ScInS₂ [P2₁/m, #11] by ML-r2SCAN => predicted band gap Eg 0.68 eV
Zn₃TeS₂ [Cc, #9], copper replacing zinc (CuZn) by ML-r²SCAN with HSE06 band edges (remark: further charges may be stable) => trap level Et − Ev (0/1−) 0.79 eV
K₃LiAgB₃S₁₀ [P2/c, #13] by ML-r2SCAN (remark: without LO-TO splitting) => highest Γ-point phonon frequency 836 cm⁻¹
Nb2Ru3Pd [Pmmn] by ML-r2SCAN => predicted band gap Eg 0.00 eV
AlAs/AlSb₀.₈₁₂₅As₀.₁₈₇₅ heterostructure, strained to GaSb (001) by ML-HSE06 with spin–orbit coupling (remark: this method failed a lab check) => CBO (second layer relative to the first layer) 0.56 eV
NaZnSb [P6₃/mmc, #194] by ML-r²SCAN+rVV10 => valence-band hole effective mass 0.301 m₀
Ba2Sc8Co3Ir5 [I4/mmm] by ML-r2SCAN => elastic shear modulus 29.4 GPa
Pt(001)/BaO-terminated cubic perovskite-structured BaTiO₃(001) by ML-r²SCAN+rVV10 with HSE06 band edges => n-type Schottky barrier height 1.92 eV
monolayer WSi2N4 on RuO2(110) by ML-r²SCAN+rVV10 with HSE06 band edges (remark: this method failed a lab check) => n-type Schottky barrier height 2.06 eV
AlTa3C2 [P63/mmc], (10-10) surface by ML-r2SCAN => vacuum work function 3.95 eV
PrOCl(001) [P4/nmm]/Cu₂ZnGeSe₄(001) [I4̄2m] by ML-r²SCAN+rVV10 with HSE06 band edges (remark: 4f levels left out) => VBO (film relative to the substrate) -3.00 eV
Sr contact to Ga₂AsSb(110) by ML-r2SCAN => interface energy E_int -2.41 J/m²
TiN(110) contact to ML WS₂ by ML-r²SCAN+rVV10 with HSE06 band edges (remark: this method failed a lab check) => n-type Schottky barrier height 0.32 eV
AlSi4C4N [R3m], temperature: 300 by ML-r2SCAN => mean κ_lat at room temperature with no phonon–isotope scattering (r2SCAN phonon BTE) 307 W/(m K)
WN contact to SiGe(110) by ML-r²SCAN with HSE06 band edges (remark: this method failed a lab check) => n-type Schottky barrier height 0.55 eV
Sc₂BaS [R3̄m, #166], neutral barium vacancy defect (VBa), μ_Ba at the Ba-rich limit by ML-r2SCAN => energy of formation 1.43 eV
ordered Ba₀.₅Sr₀.₅Ga [Amm2, #38], (001) surface by ML-RPBE => energy of chlorine adsorption with the revised Perdew–Burke–Ernzerhof (RPBE) functional -2.56 eV
monolayer α-In2Se3 (octahedral In down) on PdTe2 by ML-r²SCAN+rVV10 with HSE06 band edges (remark: this method failed a lab check) => n-type Schottky barrier height -0.30 eV
HfNbN2 [R-3m], neutral N vacancy, N-rich by ML-r2SCAN => energy of formation 2.30 eV
ZrCu₅ contact to AlGaN₂(101̄0) by ML-r2SCAN => interface energy E_int 0.53 J/m²
La3Ga [Fddd] by ML-PBEsol => elastic shear modulus 16.2 GPa
GaP₀.₀₆₂₅As₀.₉₃₇₅/GaSb₀.₇₅P₀.₂₅ heterostructure, strained to GaP (001) by ML-HSE06 with spin–orbit coupling (remark: this method failed a lab check) => VBO (first layer relative to the second layer) -0.95 eV
Ca(111) on YOF(0001) (rhombohedral oxyfluoride structure) by ML-r²SCAN+rVV10 with HSE06 band edges => n-type Schottky barrier height 1.18 eV
Tl₂S [R3̄m, #166] by ML-r²SCAN+rVV10 => bulk modulus K 20.2 GPa